These calculated values have been blurred a little, so none is exact.

At the approximate DFT-r2SCAN level, the vacancy formation energy for V_Nb-mediated Ag_Nb diffusion in niobium (Nb) is 2.98 eV.
Evaluating the vacancy formation energy for V_Cu-mediated Ru_Cu diffusion in copper (Cu) with approximate DFT-r2SCAN gives about 0.7 eV.
Density functional theory with approximate DFT-r2SCAN puts the vacancy formation energy for Ru migration by the vacancy mechanism in Ta (Im-3m, bcc, on Ta's site, paired with a vacancy of Ta) at about 3.01 eV.
For Zn migration by the vacancy mechanism in Ti (P63/mmc, hcp, on Ti's site, paired with a vacancy of Ti), the vacancy formation energy at the approximate DFT-r2SCAN level of theory is about 1.7 eV.
In the approximate DFT-r2SCAN description of Mn migration by the vacancy mechanism in Mo (Im-3m, bcc, on Mo's site, paired with a vacancy of Mo), the vacancy formation energy is 3.1 eV.
The table lists the approximate DFT-r2SCAN vacancy formation energy for V_Ni-mediated Zr_Ni diffusion in nickel (Ni) as about 1.49 eV.
The predicted vacancy formation energy for Ta migration by the vacancy mechanism in Rh (Fm-3m, fcc, on Rh's site, paired with a vacancy of Rh), using approximate DFT-r2SCAN, is about 1.03 eV.
Note that the approximate DFT-r2SCAN vacancy formation energy for Cr migration by the vacancy mechanism in Ni (Fm-3m, fcc, on Ni's site, paired with a vacancy of Ni) is 1.17 eV.
The value we adopt for the approximate DFT-r2SCAN vacancy formation energy of vacancy-mediated vanadium diffusion on the Ir sublattice in iridium (Ir) is about 1.39 eV.
For Au migration by the vacancy mechanism in Rh (Fm-3m, fcc, on Rh's site, paired with a vacancy of Rh), approximate DFT-r2SCAN gives the vacancy formation energy as 1.7 eV.
The vacancy formation energy that approximate DFT-r2SCAN assigns to V_Ta-mediated Zn_Ta diffusion in bcc tantalum is about 3.21 eV.
If you need the vacancy formation energy for vacancy-mediated vanadium diffusion on the Au sublattice in gold (Au), approximate DFT-r2SCAN gives 0.43 eV.
For the vacancy formation energy of V_Ti-mediated Ru_Ti diffusion in hcp titanium, approximate DFT-r2SCAN yields 2.34 eV.
For reference, the approximate DFT-r2SCAN vacancy formation energy for V_W-mediated Zn_W diffusion in tungsten (W) is about 3.2 eV.
